Machine-learning estimates, not calculations

* film of cubic Ti$_{2}$C(110) on α-Pt$_{2}$Si(101): ML-r2SCAN+rVV10 work of separation per unit area 4.46 J m-2
* film of hexagonal WC(11-20) on hexagonal SrP(10-10): ML-r2SCAN+rVV10 (remark: this method failed a lab check: work of separation) work of separation per unit area 2.22 J m-2
* Tl(0001) bonded to PdSi(111): ML-r2SCAN+rVV10 (remark: this method has passed no lab check, and failed one on pairs that react) interface separation energy 1.38 J m-2
* Pt(111) bonded to ZnAl$_{2}$O$_{4}$(001): ML-r2SCAN+rVV10 (remark: this method failed a lab check: a work of adhesion's change between two substrates) interface separation energy 0.98 J m-2
* film of hcp Tl(0001) on cubic Nb$_{3}$Ge(111): ML-r2SCAN+rVV10 work of separation per unit area 2.02 J m-2
* film of orthorhombic Pd$_{2}$B(010) on rhombohedral CaPtF$_{6}$(01-12): ML-r2SCAN+rVV10 (remark: this method failed a lab check: work of separation) work of separation per unit area 0.84 J m-2
* film of cubic SrMg(110) on rhombohedral B$_{6}$P(10-11): ML-r2SCAN+rVV10 (remark: this method failed a lab check: work of separation) work of separation per unit area 2.41 J m-2
* film of orthorhombic KAs(001) on 4H SiC(10-10): ML-r2SCAN+rVV10 work of separation per unit area 0.84 J m-2
* film of orthorhombic BaPd(010) on fcc Co(111): ML-r2SCAN+rVV10 work of separation per unit area 1.7 J m-2
* film of cubic MgAg(110) on cubic BeSe(110): ML-r2SCAN+rVV10 (remark: this method failed a lab check: work of separation) work of separation per unit area 0.52 J m-2
* film of cubic LaZn(110) on orthorhombic TiSi(001): ML-r2SCAN+rVV10 work of separation per unit area 2.33 J m-2
* film of orthorhombic NiSi(011) on tetragonal TiAl(110): ML-r2SCAN+rVV10 work of separation per unit area 3.1 J m-2
* film of anti-ThCr2Si2-type Gd$_{2}$BiO$_{2}$(001) on cubic ErSb(100): ML-r2SCAN+rVV10 work of separation per unit area 1.72 J m-2
* film of cubic ZrMo$_{2}$(100) on cubic FeS$_{2}$(100): ML-r2SCAN+rVV10 (remark: this method failed a lab check: work of separation) work of separation per unit area 3.87 J m-2
* film of cubic Nb$_{3}$Ge(111) on monoclinic AlNbO$_{4}$(001): ML-r2SCAN+rVV10 (remark: this method failed a lab check: work of separation) work of separation per unit area 1.33 J m-2
* film of cubic ZrIr$_{3}$(100) on cubic Si(100): ML-r2SCAN+rVV10 (remark: this method failed a lab check: work of separation) work of separation per unit area 5.86 J m-2